Compound & Symmetry & Case & Method & Remark & Result \\
\hline
Ga12 Mg2 Sc7(130) & C222 & - & ML-r²SCAN & - & surface energy σ 1.2 J/m² \\
cubic ZrO$_2$(111) with a TiSi(001) overlayer & - & - & ML-r2SCAN+rVV10 with HSE06 band edges & this method failed a lab check & n-type Schottky barrier 1.0 eV \\
Sr$_2$NBr(10$\bar{1}$1)/GaSe(0001) [P6$_3$/mmc] & - & - & ML-r2SCAN+rVV10 & this method failed a lab check & work of separation (WoS) 0.2 J/m² \\
Ti$_3$AlC$_2$ on an α-Ga$_2$O$_3$(0001) substrate & - & - & ML-r2SCAN with HSE06 band edges & this method failed a lab check & n-type Schottky barrier -0.2 eV \\
R-3m NaInSe2(11-20) on R-3 ZnTiO3(0001) & - & - & ML-r2SCAN+rVV10 with HSE06 band edges & - & valence band offset (NaInSe$_2$ relative to ZnTiO$_3$) 1.5 eV \\
Dy4 Ge1 Se2 Si1 & P$\bar{1}$ & - & ML-r²SCAN & - & ρ(300 K) 34 micro-ohm cm \\
Mn1 N1 Zr3(010) & Cmcm & - & ML-r2SCAN+rVV10 & - & vacuum work function 3.7 eV \\
Ca3 P1 Sb1 & R3c & - & ML-r²SCAN & - & high-frequency relative permittivity 7.9 \\
interface of β-Ga$_{1.75}$In$_{0.25}$O$_3$ with β-Al$_{0.25}$In$_{0.5}$Ga$_{1.25}$O$_3$ on a ($\bar{2}$01) β-Ga$_2$O$_3$ substrate & - & - & an ML model of a dielectric-dependent hybrid+SOC & this method failed a lab check & valence band offset (β-In$_{0.25}$Ga$_{1.75}$O$_3$ relative to β-Al$_{0.25}$In$_{0.5}$Ga$_{1.25}$O$_3$) -0.2 eV \\
Ag1 Ga1 Sc1 Zr1 & F$\bar{4}$3m & neutral Ga vacancy defect (VGa), Ga-rich limit & ML-r²SCAN & - & formation energy 2.7 eV \\
Al2 Ni1 Se4 & P$\bar{3}$m1 & - & ML-r2SCAN+rVV10 and HSE06 & - & high-frequency relative permittivity 6.3 \\
Ru1 Y1 Zn4 & F$\bar{4}$3m & - & ML-r²SCAN & - & estimated bandgap energy 0.0 eV \\
interface of Ge with Al$_{0.75}$Ga$_{0.25}$As$_{0.5}$P$_{0.5}$ on a (001) ZnSe$_{0.5}$Te$_{0.5}$ substrate & - & - & ML-HSE06+SOC & this method failed a lab check & valence band offset (Ge relative to Al$_{0.75}$Ga$_{0.25}$As$_{0.5}$P$_{0.5}$) 1.1 eV \\
Ga3 In1 Sb4(100) & P$\bar{4}$3m & from the bulk band edges & ML-HSE & - & ionization potential 4.6 eV \\
Au2 Ga1 Li1 & I4/mmm & - & ML-r²SCAN & - & shear modulus 23 GPa \\
Cs1 Na1 Pb1 S2 & C2/m & Cs vacancy defect (VCs), at the chemical potential limit most favorable to the defect & ML-r2SCAN+rVV10 with HSE06 band edges & further charges may be stable & defect formation enthalpy with the Fermi energy at midgap 0.6 eV \\
C7 Fe2 O7 S2 & C2/c & - & ML-r²SCAN & - & electronic dielectric permittivity ε$_{el}$ (r2SCAN meta-GGA) 3.1 \\
La2Mg2ZrPt4Au & P21 & - & ML-r²SCAN & - & estimated bandgap energy 0.0 eV \\
Cu1 S4 Ti2 & Pm & - & ML-r²SCAN & - & enthalpy of formation -1.3 eV/atom \\
KMn3O6 & Cmcm & - & ML-r2SCAN+U & - & estimated bandgap energy 1.2 eV \\
Ni(111) on top of NaCl(001) & - & - & ML-r2SCAN+rVV10 with HSE06 band edges & - & n-type Schottky barrier 2.7 eV \\
Pd & Fm-3m & dilute Se solute & ML-r²SCAN & - & solution enthalpy referenced to the pure solute element -0.1 eV \\
amorphous In93W4Sn3 oxide & - & - & ML-r2SCAN+rVV10 & a learned potential made the glass & elastic modulus 106 GPa \\
a-In$_{20.9}$Hf$_{6.2}$Si$_{5.8}$Zn$_{5.8}$O$_{61.2}$ & - & - & ML-r²SCAN & a learned potential made the glass & ε(0) 14 \\